Surrogate-model predictions

formula; theory; remark; W_sep [J m⁻²]
Al(110) with a cubic TaN(100) overlayer; ML-predicted r2SCAN+rVV10; -; 1.6
Cs₂SnCl₆(110) with a Lu₂Ti₂O₇(110) overlayer; ML-predicted r2SCAN+rVV10; -; 0.47
Ag₂BaSnSe₄(001) with a ThN(100) overlayer; ML-predicted r2SCAN+rVV10; this method failed a lab check: work of separation; 1.59
ThS₂(100) with a Cr₃Si(100) overlayer; ML-predicted r2SCAN+rVV10; this method failed a lab check: work of separation; 2.29
I4/mmm In(101) on R-3m NaInS2(10-14); ML-predicted r2SCAN+rVV10; this method failed a lab check: work of separation; 0.51
La(111)/YB₆(111) stack; ML-predicted r2SCAN+rVV10; this method has passed no lab check, and failed one on pairs that react; 2.06
Pm-3m BaMoO3(111) on P4/nmm PbClF(001); ML-predicted r2SCAN+rVV10; this method failed a lab check: work of separation; 1.14
P4/mbm V3B2(201) on I4/mmm Pt2Si(100); ML-predicted r2SCAN+rVV10; -; 4.24
GaO₂H(100) with a HfW₂(110) overlayer; ML-predicted r2SCAN+rVV10; this method failed a lab check: work of separation; 2.47
Pm-3m RbAu(110) on Fm-3m K2Te(110); ML-predicted r2SCAN+rVV10; -; 0.5
P-43m Cu3NbS4(100) on Fd-3m Ca2Ta2O7(100); ML-predicted r2SCAN+rVV10; -; 1.01
Nb₃B₂(100) with a TiSi₂(010) (Cmcm) overlayer; ML-predicted r2SCAN+rVV10; -; 4.17
In(101)/HfSi₂(101) stack; ML-predicted r2SCAN+rVV10; this method has passed no lab check, and failed one on pairs that react; 1.47
KLaO₂(101̄4) with a Pt₂Si(101) overlayer; ML-predicted r2SCAN+rVV10; this method failed a lab check: work of separation; 1.04
β-Co(111) with a SrSn(111) overlayer; ML-predicted r2SCAN+rVV10; -; 2.13
MgGeP₂(100) with a Si(110) overlayer; ML-predicted r2SCAN+rVV10; -; 1.73
Fm-3m Li2S(110) on Fm-3m SrF2(110); ML-predicted r2SCAN+rVV10; -; 0.89
Pm-3m TmMg(100) on Fm-3m Cu(111); ML-predicted r2SCAN+rVV10; -; 2.93
AlGaAs₂(100) [zincblende (110)] with a Bi₂Al₄O₉(010) overlayer; ML-predicted r2SCAN+rVV10; -; 0.81
Pbam Y4C5(010) on Im-3m V(110); ML-predicted r2SCAN+rVV10; -; 4.24
V(110) with a V₂GaC(101̄0) overlayer; ML-predicted r2SCAN+rVV10; -; 3.99
SrAg₅(0001) with a Ta₄AlC₃(0001) overlayer; ML-predicted r2SCAN+rVV10; -; 2.93
BeO₂H₂(001) with a Mg₂Sn(110) overlayer; ML-predicted r2SCAN+rVV10; -; 0.83
TiS₃(001) with a cubic C(110) overlayer; ML-predicted r2SCAN+rVV10; -; 1.18
R-3m MoB2(10-11) on Im-3m W(110); ML-predicted r2SCAN+rVV10; -; 6.5
ThRh₃(111) with a SrSn(010) overlayer; ML-predicted r2SCAN+rVV10; -; 1.79
β-Co(100) with a Pd₄Se(100) overlayer; ML-predicted r2SCAN+rVV10; -; 3.58
Zr(0001) with a MgPd(111) overlayer; ML-predicted r2SCAN+rVV10; -; 3.35
Mg₃Sb₂(0001) with a hexagonal CdS(0001)B overlayer; ML-predicted r2SCAN+rVV10; -; 1.16
TiO₂(101) (P4₂/mnm) with a Ti₃Al(101̄0) overlayer; ML-predicted r2SCAN+rVV10; this method failed a lab check: work of separation; 3.45
RuIn₃(101) with a SrF₂(110) overlayer; ML-predicted r2SCAN+rVV10; -; 0.59
PdF₄(110) with a ZnSe(110) overlayer; ML-predicted r2SCAN+rVV10; -; 1.6